ML estimates for materials that may not exist (not simulated directly)

We ran ML-r2SCAN meta-GGA on a-HfO2 covered by crystalline MoTiN2 (remark: a learned potential made the glass; this method failed a lab check) and found that its effective workfunction Φ_eff is 3.8 eV.
When NaMn6Ge8O24 in Pmmm is calculated with ML-HSE06 hybrid DFT, the predicted electronic band gap is 1.5 eV.
We ran ML-r2SCAN+rVV10 on Sb2O3(100) (valentinite type) covered by Cr(110) (remark: this method failed a lab check) and found that its separation work is 1.0 J/m².
When the Y2Zr3Ga4 (001) surface in P2_1/c is calculated with ML-r2SCAN meta-GGA, the workfunction is 3.5 eV.